Values estimated by a neural network for known or invented materials.

* cubic BaTe in Fm-3m, #225, Pm replacing Ba (PmBa): ML-HSE06 (remark: further charges may be stable; 4f levels left out) (+1/0) donor level above the valence band 2.32 eV
* hexagonal OZn in P63mc, #186, Al replacing Zn (AlZn): ML-r²SCAN with HSE06 band edges (remark: further charges may be stable) (+1/0) donor level above the valence band 2.45 eV
* TlAsS2 in P21/c, interstitial As: ML-HSE06 (remark: further charges may be stable) (+1/0) donor level above the valence band 1.28 eV
* monoclinic MgNb2O8Zr in P2, #3, S replacing O (SO): ML-r²SCAN with HSE06 band edges (remark: further charges may be stable) (+1/0) donor level above the valence band 2.06 eV
* tetragonal ordered In0.5Al0.5As in P-4m2, #115, interstitial H atom (H(i)): ML-DD-RSH-CAM (remark: further charges may be stable) (+1/0) donor level above the valence band 0.99 eV
* Cu2CdSnSe2S2 in Fmm2, Sb on Sn's site: ML-HSE06 (remark: further charges may be stable) (+1/0) donor level above the valence band 0.67 eV
* tetragonal Cs2O2Te in I4/mmm, #139, Te vacancy (VTe): ML-HSE06 (remark: further charges may be stable) (+1/0) donor level above the valence band 1.11 eV
* tetragonal HgLi2SnTe4 in I-4, #82, Co replacing Li (CoLi): ML-HSE06 (remark: further charges may be stable) (+1/0) donor level above the valence band 1.04 eV
* cubic B6Mg4O13 in I-43m, #217, O on the Mg site (OMg): ML-DD-RSH-CAM (remark: further charges may be stable) (+1/0) donor level above the valence band 2.98 eV
* cubic BeS in F-43m, #216, Ni replacing Be (NiBe): ML-DD-RSH-CAM (remark: further charges may be stable) (+1/0) donor level above the valence band 0.86 eV
* Mg2Zn3SeS4 in I-4m2, Cl on Se's site: ML-HSE06 (remark: further charges may be stable) (+1/0) donor level above the valence band 3.36 eV
* SiCuS2 in Pnma, F on S's site: ML-HSE06 (remark: further charges may be stable) (+1/0) donor level above the valence band 1.41 eV
* La5ScN6 in C2/m, interstitial N: ML-HSE06 (remark: further charges may be stable) (+1/0) donor level above the valence band 0.64 eV
* orthorhombic Cu2HgSe4Si in Pmn21, #31, Ca replacing Hg (CaHg): ML-HSE06 (remark: further charges may be stable) (+1/0) donor level above the valence band 0.01 eV
* trigonal CdO2Tl2 in P-3m1, #164, Cd interstitial (Cd(i)): ML-r²SCAN with HSE06 band edges (remark: further charges may be stable) (+1/0) donor level above the valence band 1.14 eV